Estimated by a model fitted to DFT

Q: What does ML-predicted DFT (r2SCAN) give for N migration by the vacancy mechanism in SiC (P63mc) (4H, on C's site, paired with a vacancy of C, charge +1)?
A: The migration barrier is 4.08 eV.

Q: What does ML-estimated DFT (r2SCAN) give for W_i diffusion in polar orthorhombic HfO2 (Pca21) (4+ charge state)?
A: The migration barrier is 2.76 eV.